| Formula | Space group | Functional | Bare Drude plasma energy [eV] |
|---|---|---|---|
| Mg2Ag2Sn | Immm | ML-r2SCAN | 6.3 |
| Al3GaP | Cmcm | ML-r2SCAN | 5.8 |
| SrMgAu4 | P4/mmm | ML-r2SCAN | 5.7 |
| Dy3Ge4Sb3Pt8 | I4mm | ML-r2SCAN | 3.4 |
| Au5Bi | Cmmm | ML-r2SCAN | 6.1 |
| PdGa2 | Fm-3m | ML-r2SCAN | 8.6 |
| HfTa2N | P4/nmm | ML-r2SCAN | 4.7 |
| PtNi5Zn6 | Cmmm | ML-r2SCAN | 6.3 |
| Ca2AlTa2 | C2/m | ML-r2SCAN | 2.8 |
| Au2PdSe4 | P-42m | ML-r²SCAN+rVV10 | 2.2 |
| BaLa8Ir4 | C2/m | ML-r2SCAN | 1.9 |
| Sr2AuIn | P4/mmm | ML-r2SCAN | 4.8 |
| CaFeNi | Imma | ML-r2SCAN | 3.6 |
| SrRhAs | P4/nmm | ML-r2SCAN | 2.8 |
| La4RuZn2 | C2/m | ML-r2SCAN | 2.9 |
| AlIn2Ag9Ge3Ir5 | F-43m | ML-r2SCAN | 4.0 |
| Ca2MgPt3Sn4 | P21/m | ML-r2SCAN | 4.8 |
| PdB3 | P63/mmc | ML-r2SCAN | 5.5 |
| Hf6TaTiSiC4 | I4/mmm | ML-r2SCAN | 3.1 |
| SrAg2YGe | P4/nmm | ML-r2SCAN | 3.0 |
| NaHf3N4 | P63mc | ML-r2SCAN | 3.3 |
| InSi3N2 | I41/amd | ML-r2SCAN | 3.1 |
| In3GaCo4Ru4 | P63/m | ML-r2SCAN | 3.1 |
| FeNiAs | P-62m | ML-r2SCAN | 2.1 |
| Mg3NiCu2 | P-3m1 | ML-r2SCAN | 7.1 |
| FCu4P2 | Cmmm | ML-r2SCAN | 4.9 |
| D03 Fe3Ge | - | ML-r2SCAN | 6.4 |
| HPd8P2 | C2/m | ML-r2SCAN | 4.2 |
| Ca2Cu | C2/m | ML-r2SCAN | 3.8 |
| YMgZn | Pmma | ML-r2SCAN | 4.0 |
| ZrSiNi2Te2 | Pmna | ML-r2SCAN | 2.8 |
| Mg14AgCu | P4/mmm | ML-r2SCAN | 6.9 |